Surrogate-model predictions

compound & theory & work of separation W$_{sep}$ [J/m2] \\
\hline
IrO$_2$(110) (P4$_2$/mnm) on a NiB(010) (Cmcm) substrate & ML-r²SCAN+rVV10 & 1.97 \\